These calculated values have been blurred a little, so none is exact.

Approximate HSE | the S–Si complex (S_N–Si_Al) in aluminum nitride | E_b (> 0 is attractive) for neutral defects | 1.68 eV
In the approximate HSE description of the Mg–Mg complex (Mg_B–Mg_B) in h-boron nitride (remark: Mg_B–Mg_B can rearrange into a lower defect), the metastable double acceptor level (-/2-) above E_v is 2.96 eV.
The approximate dielectric-dependent hybrid + SOC number for the valence band offset ΔE_v (positive if lower in β-Al0.75In0.5Ga0.75O3) of β-Al0.25Ga1.75O3/β-Al0.75In0.5Ga0.75O3 on β-Ga2O3(010) (remark: this method failed a lab check: barrier for holes) is about -0.01 eV.
The predicted E_rel (Ga site, In0.25Ga0.75As atomic layer 2, main interface site = 0) for a substitutional Al impurity (Ga or In site) at the In0.25Ga0.75As/GaAs(001) interface (areal density 1.56 × 10¹⁴ cm⁻²), using approximate HSE, is about 0.00 eV.
As for the Be–vacancy complex (Be_In–v_In) in indium phosphide (remark: Be_In–v_In can rearrange into a lower defect; v_In can rearrange into a lower defect), the E_b (> 0 is attractive) for (Be_In–v_In)′′′ from Be_In′ + v_In′′ with approximate r²SCAN comes out at about -0.3 eV.
Within the approximate r²SCAN approximation, the maximum saddle-point energy of jumps in which the solute moves for the Zn–vacancy pair moving on the Ti sublattice in hcp titanium (#194) takes the value 0.82 eV.
What does approximate r²SCAN give for the bulk-to-interface segregation energy ΔE_seg (GaAs bulk reference) of N in place of As at the interface of AlAs on GaAs(001) (1.56×10¹⁴ per cm²)? -1.18 eV.
The approximate HSE metastable transition level (3-/4-) above E_v for the F–H complex (F_O–H_i) in wurtzite beryllium oxide (remark: some electrons of F_O–H_i(-4) may be the host's own; F_O–H_i(-4) may not be converged) is about 9.01 eV.
The approximate HSE result for the double acceptor level (-/2-) above E_v of Cd on Ga's site next to Zn on Ga's site in wurtzite GaN (P63mc) is 1.41 eV.
Density functional theory with approximate HSE06 + SOC puts the valence band offset ΔE_v (positive if lower in AlN) for the interface of In0.125Al0.875N with AlN, coherently strained to (0001)-oriented Al0.375Ga0.625N (remark: this method failed a lab check: barrier for holes) at 0.07 eV.
For the valence band offset ΔE_v (positive if lower in Mo0.5W0.5S2) of a Mo0.5W0.5S2/ZrSe2 heterobilayer (remark: this method failed a lab check: barrier for holes), approximate r2SCAN+rVV10 with HSE06 band edges yields about 0.03 eV.
The approximate PBE0 value of the acceptor level (0/-) above E_v for the Mg–N complex (Mg_Zn–N_O) in IGZO (#10, compositionally ordered alloy) is 2.48 eV.
